Estimated by a model fitted to DFT

| Formula | Theory | Remark | Ideal work of separation [J/m2] |
|---|---|---|---|
| magnesium(10-11) on CaGa2As2(11-20) | ML-predicted r²SCAN+rVV10 | this method failed a lab check: work of separation | 1.24 |
| platinum(001)/dimolybdenum carbide (111) interface | ML-predicted r²SCAN+rVV10 | this method has passed no lab check, and failed one on pairs that react | 4.51 |
| copper indium diselenide (110) on Si2CN4(100) | ML-predicted r²SCAN+rVV10 | - | 0.57 |
| dititanium carbide (111) on Cu2HgSiTe4(103) | ML-predicted r²SCAN+rVV10 | this method failed a lab check: work of separation | 3.22 |
| Ba2Nb5O9(001) on sodium(110) | ML-predicted r²SCAN+rVV10 | - | 1.14 |
| nickel(111)/niobium pentoxide (100) interface | ML-predicted r²SCAN+rVV10 | this method failed a lab check: a work of adhesion's change between two substrates | 1.33 |
| niobium monoboride (010) on potassium oxide (111) | ML-predicted r²SCAN+rVV10 | this method failed a lab check: work of separation | 0.36 |
| tungsten carbide (10-11) on LaPd3(100) | ML-predicted r²SCAN+rVV10 | - | 3.7 |
| ThNi2(10-11) on tantalum carbide (100) | ML-predicted r²SCAN+rVV10 | - | 2.51 |
| P63mc KSnAs(10-10) on Pm-3m CsBr(110) | ML-predicted r²SCAN+rVV10 | - | 0.29 |
| Fm-3m SrS(100) on I-42d AgInS2(110) | ML-predicted r²SCAN+rVV10 | - | 0.64 |
| molybdenum diselenide (0001) on La2Pd2O5(100) | ML-predicted r²SCAN+rVV10 | - | 0.46 |
| I4/mcm CuAl2(110) on P212121 BaGeO3(001) | ML-predicted r²SCAN+rVV10 | this method failed a lab check: work of separation | 1.04 |
| Pnma Ca2GeO4(010) on Pna21 CdP2(110) | ML-predicted r²SCAN+rVV10 | - | 1.08 |
| tantalum digermanide (0001) on cubic germanium telluride (100) | ML-predicted r²SCAN+rVV10 | this method failed a lab check: work of separation | 1.4 |
| zinc(10-10) on β-W(110) | ML-predicted r²SCAN+rVV10 | - | 3.7 |
| zirconium disilicide (010) on zirconium dodecaboride (100) | ML-predicted r²SCAN+rVV10 | - | 4.2 |
| silica(001) [I-42d] on rhombohedral indium monoselenide (0001) | ML-predicted r²SCAN+rVV10 | - | 0.62 |
| Ti6Ge5(010) on thorium(100) | ML-predicted r²SCAN+rVV10 | - | 2.64 |
| LaNi2(100) on AgYTe2(001) | ML-predicted r²SCAN+rVV10 | this method failed a lab check: work of separation | 1.54 |
| indium(110) on dimolybdenum boride (211) | ML-predicted r²SCAN+rVV10 | - | 2.6 |
| ScPd3(100) on indium(101) | ML-predicted r²SCAN+rVV10 | - | 2.94 |
| indium arsenide (100) on indium phosphide (100) | ML-predicted r²SCAN+rVV10 | - | 3.24 |
| SrMg(110) on Nb3Al2C(100) | ML-predicted r²SCAN+rVV10 | - | 2.18 |